Estimated by a model fitted to DFT

## Re(0001)/Al-terminated Ti₃AlC₂(0001)
ML-estimated r2SCAN+rVV10 results
remark: this method has passed no lab check, and failed one on pairs that react
ideal work of separation (W_sep): 4.16 J/m^2

## Pm-3m LaZn(111) on P-3m1 TiTe2(0001)
ML-estimated r2SCAN+rVV10 results
separation work: 1.4 J/m^2

## I4/mmm SnF4(001) on Fm-3m Ba2MgWO6(100)
ML-estimated r2SCAN+rVV10 results
separation work: 0.68 J/m^2

## Sb(0001)/YB₂(101̄1)
ML-estimated r2SCAN+rVV10 results
remark: this method has passed no lab check, and failed one on pairs that react
ideal work of separation (W_sep): 1.2 J/m^2

## P21/c MoO2(100) on I-42d CuGaSe2(103)
ML-estimated r2SCAN+rVV10 results
remark: this method failed a lab check: work of separation
separation work: 0.98 J/m^2

## Al(111)/MoN(0001)
ML-estimated r2SCAN+rVV10 results
remark: this method has passed no lab check, and failed one on pairs that react
ideal work of separation (W_sep): 3.09 J/m^2

## F-43m InP(110) on I-4 ZnIn2Te4(001)
ML-estimated r2SCAN+rVV10 results
separation work: 0.66 J/m^2

## film of tetragonal TaP(101) on cubic Cs₂TeBr₆(111)
ML-estimated r2SCAN+rVV10 results
remark: this method failed a lab check: work of separation
separation work: 0.75 J/m^2